{"formula": "potassium metagermanate (K2GeO3)", "sg": "P-1, #2", "case": "(010)-oriented surface", "xc": "ML-r²SCAN", "ionization potential [eV]": 4.08}
{"formula": "CSbY3", "sg": "Pm-3m, #221", "xc": "ML-r²SCAN", "bulk modulus [GPa]": 87}
{"formula": "film of HfPd3 on GaAs(110)", "xc": "ML-r²SCAN", "interfacial energy σ [J m-2]": 1.15}
{"formula": "Ir(111) on Nb2O5(111) (B-type pentoxide structure)", "xc": "ML-r2SCAN+rVV10 with HSE06 band edges", "Φ_Bn [eV]": 0.91}
{"formula": "AlSi2Tm2(103) surface", "sg": "Immm, #71", "xc": "ML-r²SCAN", "specific surface energy [J m-2]": 1.28}
{"formula": "K0.5Na0.5TaO3/SrSnO3 on KTa0.5Nb0.5O3(001)", "xc": "an ML model of a dielectric-dependent hybrid with spin–orbit coupling", "remark": "this method failed a lab check", "band offset VBM(K0.5Na0.5TaO3) − VBM(SrSnO3) [eV]": 0.49}
{"formula": "B2Pd13", "sg": "P-1, #2", "xc": "ML-r²SCAN", "average linear thermal expansion coefficient at 300 K [ppm/°C]": 11.4}
{"formula": "Zn7(CN2)6(OH)F", "sg": "Imm2, #44", "xc": "ML-DD-r2SCANH with spin-orbit coupling", "predicted E_gap [eV]": 5.54}